Estimated by a model fitted to DFT

P63/mmc Tb(10-11) deposited on P6/mmm TiB2(0001) by ML-estimated r2SCAN+rVV10 -> work of separation 4.47 J/m²
Pm-3m MgPd(111) deposited on P6/mmm NbAu2(11-20) by ML-estimated r2SCAN+rVV10 -> work of separation 3.12 J/m²
Fd-3m PrPt2(110) deposited on F-43m AlAs(110) by ML-estimated r2SCAN+rVV10 (remark: this method failed a lab check: work of separation) -> work of separation 1.95 J/m²
P63/mmc Tc(10-11) deposited on Pm-3m Cu3Au(111) by ML-estimated r2SCAN+rVV10 -> work of separation 3.97 J/m²
Pnma PtGe(101) on P63/mmc Sr(0001) by ML-estimated r2SCAN+rVV10 -> work of separation 2.29 J/m²
P-6m2 ZrTe(10-11) on Pnnm FeAs2(001) by ML-estimated r2SCAN+rVV10 (remark: this method failed a lab check: work of separation) -> work of separation 2.61 J/m²
Im-3m W(100) deposited on R-3m Y2C(10-14) by ML-estimated r2SCAN+rVV10 -> work of separation 3.31 J/m²
P63/mmc RhTe(10-10) deposited on Fm-3m Na2S(110) by ML-estimated r2SCAN+rVV10 (remark: this method failed a lab check: work of separation) -> work of separation 0.36 J/m²
R-3c Ni3C(10-14) deposited on Fm-3m Ag(100) by ML-estimated r2SCAN+rVV10 -> work of separation 2.68 J/m²
I-42d AgInSe2(101) deposited on R-3m GaGeTe(0001) by ML-estimated r2SCAN+rVV10 -> work of separation 0.22 J/m²
P6/mmm ThNi2(10-11) deposited on Pna21 MgSiN2(010) by ML-estimated r2SCAN+rVV10 (remark: this method failed a lab check: work of separation) -> work of separation 2.06 J/m²
Fm-3m HoTe(100) deposited on I4/mmm Y2BiO2(001) by ML-estimated r2SCAN+rVV10 -> work of separation 1.41 J/m²
P6/mmm TiB2(0001) deposited on R-3 CaSnO3(01-12) by ML-estimated r2SCAN+rVV10 (remark: this method failed a lab check: work of separation) -> work of separation 3.14 J/m²
P63/mmc TaS2(0001) deposited on Cmcm ScGe(001) by ML-estimated r2SCAN+rVV10 -> work of separation 1.42 J/m²
Os(0001) on a rock salt-structured ZrN(001) substrate by ML-estimated r2SCAN+rVV10 (remark: this method has passed no lab check, and failed one on pairs that react) -> work of separation 3.22 J/m²
R3m MoS2(0001) deposited on Fm-3m Li2S(110) by ML-estimated r2SCAN+rVV10 -> work of separation 0.25 J/m²